Machine-learning estimates, not calculations

{"compound": "monoclinic zirconia", "space_group": "P2_1/c, no. 14", "system": "(H(i) + Cd(Zr)) complex", "method": "surrogate HSE06", "binding energy (positive if they attract) (Cd_Zr(-2) + H_i(+1) → Cd_Zr–H_i(-1)) [eV]": 0.9}
{"compound": "tetragonal strontium titanate", "space_group": "I4/mcm, no. 140", "system": "(Sb(Sr) + Fe(Ti)) complex", "method": "ML-estimated HSE06", "binding energy (positive if they attract) (Fe_Ti(-2) + Sb_Sr(+1) → Fe_Ti–Sb_Sr(-1)) [eV]": 0.24}
{"compound": "β-gallium oxide", "space_group": "C2/m, no. 12", "system": "(In(Ga) + Cu(Ga)) complex", "method": "estimated HSE06", "binding energy (positive if they attract) (Fermi level at the host's own trapped hole's level) [eV]": 0.03}
{"compound": "w-aluminum nitride", "system": "(Ta(Al) + As(N)) complex", "method": "ML-estimated HSE06", "binding energy (positive if they attract) (As_N(0) + Ta_Al(+1) → As_N–Ta_Al(+1)) [eV]": 0.59}
{"compound": "wurtzite gallium nitride", "system": "(F(N) + Cl(N)) complex", "method": "ML-predicted HSE06", "binding energy (positive if they attract) (Fermi level at mid-gap) [eV]": -1.41}
{"compound": "alpha-quartz SiO2", "space_group": "P3221", "system": "F on O's site next to interstitial Be", "method": "estimated HSE06", "binding energy (positive if they attract) (Fermi level at the conduction band's bottom) [eV]": 0.7}
{"compound": "bixbyite indium oxide", "system": "(Ni(i) + C(O)) complex", "method": "ML-predicted HSE06", "binding energy (positive if they attract) (C_O(+2) + Ni_i(0) → C_O–Ni_i(+2)) [eV]": 0.82}
{"compound": "cuprite cuprous oxide", "system": "(O(i) + S(O)) complex", "method": "ML-predicted HSE06", "binding energy (positive if they attract) (Fermi level at mid-gap) [eV]": 0.29}
{"compound": "4H-SiC", "space_group": "P63mc", "system": "Si on C's site next to interstitial vanadium (V, which isn't a vacancy)", "method": "surrogate HSE06", "binding energy (positive if they attract) (Si_C(0) + vanadium_i(+3) → Si_C–vanadium_i(+3)) [eV]": 1.35}
{"compound": "h-boron nitride", "system": "(F(i) + Mg(B)) complex", "method": "ML-predicted HSE06", "binding energy (positive if they attract) (Mg_B(+1) + F_i(+1) → Mg_B–F_i(+2)) [eV]": 1.29}
{"compound": "zinc-blende InP", "space_group": "F-43m", "system": "F on P's site next to Zn on In's site", "method": "ML-HSE06", "binding energy (positive if they attract) (between neutral defects) [eV]": 1.68}
{"compound": "baddeleyite-type hafnium oxide", "system": "(W(Hf) + Ag(Hf)) complex", "method": "ML-predicted HSE06", "binding energy (positive if they attract) (Ag_Hf(-3) + W_Hf(-1) → Ag_Hf–W_Hf(-4)) [eV]": -0.47}